Estimates from a network trained on simulations for materials that may not exist (not first-principles results)

Q: What does ML-DFT-r2SCAN give for scheelite europium orthovanadate?
A: The vm is 3.46 km s⁻¹.

Q: What does ML-r2SCAN+rVV10 give for Mg2Al6CdSe12 (I4/m) (at 300 K)?
A: The percentage of κ_lat carried by phonon coherences is 9.8.